According to ML-DFT (r2SCAN), amorphous SiO2/HfO2 with an oxide layer of 75% W and 25% B (remark: a learned potential made the glass; this method failed a lab check; the HfO2 is largely crystalline) has a shift in threshold voltage of -0.209 V.
At the ML-DFT (r2SCAN) level, amorphous SiO2/HfO2 with a mixed-oxide dipole layer (75% Ag, 25% Ca) (remark: a learned potential made the glass; this method failed a lab check; the HfO2 is largely crystalline) shows a shift in threshold voltage of -0.977 V.